Estimated by a model fitted to DFT

HfN(100)/RuTe$_{2}$(100) junction / ML-estimated r2SCAN+rVV10 (remark: this method failed a lab check: work of separation) / work of separation: 1.9 J/m2
Co$_{2}$FeAl(100)/TiB(001) junction / ML-estimated r2SCAN+rVV10 / work of separation: 4.6 J/m2
Pnma IrSi(101) on P63/mmc WSe2(0001) / ML-estimated r2SCAN+rVV10 (remark: this method failed a lab check: work of separation) / work of separation: 0.4 J/m2
NiMnSb(111)/Ru$_{7}$B$_{3}$(0001) junction / ML-estimated r2SCAN+rVV10 / work of separation: 4.4 J/m2
VFeSb(110)/SiGe(110) junction / ML-estimated r2SCAN+rVV10 / work of separation: 3.4 J/m2
Pnma HfSi(001) on R-3 Pd20Te7(11-20) / ML-estimated r2SCAN+rVV10 / work of separation: 3.3 J/m2
TiC(100)/TaRu(110) junction / ML-estimated r2SCAN+rVV10 / work of separation: 3.8 J/m2
FeS$_{2}$(100)/Ba$_{3}$GeO(010) junction / ML-estimated r2SCAN+rVV10 / work of separation: 1.1 J/m2
SrSn(111)/Bi$_{2}$O$_{2}$Se(101) junction / ML-estimated r2SCAN+rVV10 (remark: this method failed a lab check: work of separation) / work of separation: 0.9 J/m2
P-3m1 PtTe2(0001) on P63/mmc LaSeF(10-12) / ML-estimated r2SCAN+rVV10 (remark: this method failed a lab check: work of separation) / work of separation: 0.5 J/m2
Hf$_{5}$Si$_{3}$(10$\bar{1}$0)/GaP(100) junction / ML-estimated r2SCAN+rVV10 (remark: this method failed a lab check: work of separation) / work of separation: 3.2 J/m2
IrSi(011)/Bi$_{2}$Se$_{3}$(0001) junction / ML-estimated r2SCAN+rVV10 (remark: this method failed a lab check: work of separation) / work of separation: 0.6 J/m2
PrMg$_{2}$(111)/CaMg$_{2}$Sb$_{2}$(0001) junction / ML-estimated r2SCAN+rVV10 (remark: this method failed a lab check: work of separation) / work of separation: 1.2 J/m2
TaB(111)/Gd$_{2}$BiO$_{2}$(001) junction / ML-estimated r2SCAN+rVV10 / work of separation: 2.7 J/m2
Nb$_{4}$N$_{5}$(001)/Sr$_{3}$SiO(010) junction / ML-estimated r2SCAN+rVV10 (remark: this method failed a lab check: work of separation) / work of separation: 2 J/m2
Pm-3m TmTl(110) on P6/mmm LaZn5(0001) / ML-estimated r2SCAN+rVV10 / work of separation: 2.2 J/m2
Y$_{2}$Si$_{2}$O$_{7}$(110)/Ge(110) junction / ML-estimated r2SCAN+rVV10 / work of separation: 0.6 J/m2
NiBr$_{2}$(0001)/Nd$_{2}$O$_{2}$Se(01$\bar{1}$1) junction / ML-estimated r2SCAN+rVV10 / work of separation: 0.4 J/m2
R-3m PtTe(0001) on I4/m Nb4N5(001) / ML-estimated r2SCAN+rVV10 / work of separation: 1 J/m2
NbAs(001)/LaPb$_{3}$(100) junction / ML-estimated r2SCAN+rVV10 / work of separation: 2.9 J/m2
W$_{2}$C(010)/NbPd$_{3}$(001) junction / ML-estimated r2SCAN+rVV10 / work of separation: 4.9 J/m2
IrO$_{2}$(100)/LaOF(001) junction / ML-estimated r2SCAN+rVV10 (remark: this method failed a lab check: work of separation) / work of separation: 2.1 J/m2
Pm-3m CuAu3(110) on F-43m GaN(110) / ML-estimated r2SCAN+rVV10 (remark: this method failed a lab check: work of separation) / work of separation: 1.9 J/m2
As$_{2}$Se$_{3}$(010)/Rb$_{2}$P$_{3}$(111) junction / ML-estimated r2SCAN+rVV10 / work of separation: 0.5 J/m2